Learned estimates of DFT results for real and hypothetical materials:

[ML-r²SCAN+U] MnNiCuO3 (No. 156): predicted electronic band gap = 0.6 eV
[ML-DFT-r2SCAN] Au2PdCu4O8 (No. 10): predicted electronic band gap = 0.0 eV
[ML-r²SCAN+rVV10] Zn3Rb2S4 (No. 72) (remark: without LO-TO splitting): ω_max(Γ) = 345 cm⁻¹
[ML-DFT-r2SCAN] Mg2Na2Si2O7 (No. 4): isotropic average of the lattice thermal conductivity tensor at 300 K without isotopic disorder (phonon Boltzmann equation, r2SCAN meta-GGA) = 2.7 W/(m·K)
[ML-r²SCAN+rVV10 with HSE06 band edges] iridium (111) on top of bixbyite-structured scandium oxide (110): Schottky barrier to the conduction band = 2.8 eV
[ML-DFT (LDA)] Hf4O3Cl2 (No. 164): predicted electronic band gap = 0.0 eV
[ML-r²SCAN+rVV10 with HSE06 band edges] Pm-3m SrHg (100)/Pm-3m strontium titanate (100) interface (remark: this method failed a lab check): Schottky barrier to the conduction band = 0.0 eV
[ML-DFT-r2SCAN] Ni4Li8SO7 (No. 164): bulk modulus B_0 = 124 GPa